Values estimated by a neural network for known or invented materials

Task: estimate the ML-r²SCAN result for SrCoAgP in P4/nmm, #129.
Answer: bulk modulus K 64 GPa

Q: What does ML-r²SCAN+U+rVV10 give for MnIn2I8(010) in C2/c, #15?
A: The ionization potential is 6.62 eV.

Q: What does ML-r²SCAN+rVV10 give for amorphous Si94Al6 oxynitride with 90% N (remark: a learned potential made the glass)?
A: The energy of formation ΔE_f is -1.25 eV per atom.

Q: What does ML-r²SCAN+rVV10 give for C11H12N4O7S in P1, #1?
A: The ΔH_f is -0.31 eV per atom.

Q: What does ML-r²SCAN give for SLa2MgRu in P4/mmm, #123?
A: The predicted E_g is 0.00 eV.

Task: estimate the ML model of a dielectric-dependent hybrid+SOC result for β-Al1.25Ga0.75O3/β-Al1.25In0.5Ga0.25O3 on β-In0.25Ga1.75O3(010) (remark: this method failed a lab check).
Answer: barrier height for holes going from the first layer to the second layer 0.11 eV

Q: What does ML-r²SCAN+rVV10 with HSE06 band edges give for Hf (0001)/monolayer GaTe (remark: this method failed a lab check)?
A: The Φ_Bn is 0.73 eV.

Task: estimate the ML-r²SCAN result for Lu2HfO5 in P21/c, #14.
Answer: static dielectric constant ε_0 18.3